Properties predicted by machine learning for known or invented materials (not calculations):

With ML-r²SCAN, we obtain for trigonal Ag3Lu2WO9 (space group P-3m1, No. 164) a DOS at the Fermi level of 0.286 per eV per atom.
Calculations on orthorhombic LaMoAl (space group Pnma, No. 62) with ML-r²SCAN yield a DOS at the Fermi level of 0.602 per eV per atom.
With ML-r²SCAN, we obtain for cubic Cs2RbCdF6 (space group Fm-3m, No. 225) a DOS at the Fermi level of 0.77 per eV per atom.
With ML-r²SCAN, we obtain for triclinic Ca2Zn3Sb (space group P-1, No. 2) a DOS at the Fermi level of 0.316 per eV per atom.
Calculations on monoclinic Ti4Nb2In3C3 (space group C2/c, No. 15) with ML-r²SCAN yield a DOS at the Fermi level of 0.373 per eV per atom.
Calculations on orthorhombic Zn2Ir3Si (space group Cmmm, No. 65) with ML-r²SCAN yield a DOS at the Fermi level of 0.160 per eV per atom.
With ML-r²SCAN, we obtain for hexagonal TiCr3Ge2 (space group P63/mmc, No. 194) a DOS at the Fermi level of 0.463 per eV per atom.
Calculations on monoclinic Y4SnBi3Sb2 (space group Cm, No. 8) with ML-r2SCAN+rVV10 yield a DOS at the Fermi level of 0.228 per eV per atom.